Formula	Space group	System	Theory	Remark	Result
K2FeMgCl6	C2/m	-	ML-r2SCAN+U+rVV10	-	hole effective mass 13 m_e
AgSbO<sub>3</sub>–Sr<sub>0.5</sub>Ba<sub>0.5</sub>TiO<sub>3</sub> heterointerface on a (001) SrTiO<sub>3</sub> substrate	-	-	an ML model of a dielectric-dependent hybrid+SOC	this method failed a lab check	band offset CBM(Ba<sub>0.5</sub>Sr<sub>0.5</sub>TiO<sub>3</sub>) − CBM(AgSbO<sub>3</sub>) 2.0 eV
Ti<sub>3</sub>Ni<sub>2</sub>O<sub>6</sub>	R-3c	Ni/Ti site exchange, charge: 0	ML-r2SCAN+U	-	formation energy of a close antisite pair 0.9 eV
VCo<sub>2</sub>Zn	P4/mmm	-	ML-r2SCAN+rVV10	-	orientation-averaged linear expansion coefficient α(300 K) 10 ppm/K